# Estimates from a network trained on simulations for real and hypothetical materials (not first-principles results)

Calculations on the (100) surface of Y3Rh2Zn9 [#71] with ML-DFT-r2SCAN yield an electron work function of 3.95 eV. With ML-DFT-r2SCAN, we obtain for CdAlTaO5 [P21/c] a high-frequency dielectric constant of 3.91. Calculations on Mg2Cr3TiS8 [#166] with ML-DFT-HSE06 yield a high-frequency dielectric constant of 6.49. With ML-r²SCAN+U, we obtain for the (100) surface of Zn4V2O9 [#11] a surface energy per unit area of 0.70 J m⁻².